Output of a DFT surrogate for possibly hypothetical materials (not simulated directly):

crystal; space group; system; theory; remark; result
Fm-3m VN(100) on Pca21 HfO2(100); -; -; ML-r2SCAN+rVV10; this method failed a lab check; separation work 2.07 J m-2
film of Cd(0001) on HfGeO4(112); -; -; ML-r2SCAN+rVV10 with HSE06 band edges; -; Schottky barrier Φn 2.77 eV
InxGa1−xAs (x = 0.5)/In0.125Al0.1875Ga0.6875As heterostructure on GaAs(001); -; -; ML-HSE06 + spin-orbit coupling; this method failed a lab check; conduction band offset Ec(In0.125Al0.1875Ga0.6875As) − Ec(In0.5Ga0.5As) 0.39 eV
a-Si0.5Sn0.5O1.71N0.19/Si gate stack; -; -; ML-r2SCAN with hybrid band edges; "a learned potential made the glass; this method failed a lab check"; conduction-edge offset (barrier for electrons) 0.22 eV
CaIn3; P63/mmc, hexagonal; (10-12) facet; ML-r2SCAN+rVV10; -; workfunction 3.66 eV
P-4m2 AlInP2(112) [zincblende (110)] on C2/c Y2SiO5(10-1); -; -; ML-r2SCAN+rVV10 with HSE06 band edges; -; valence band offset Ev(AlInP2) − Ev(Y2SiO5) 3.06 eV
monolayer ZrS2 on Ni(100); -; -; ML-r2SCAN+rVV10; -; unrelaxed work of separation W_sep 2.08 J m-2
PtSi(101) [Pnma] on a CdTe(111)B [F-43m] substrate, lattice match 3; -; -; ML-r2SCAN+rVV10; this method failed a lab check; separation work 1.18 J m-2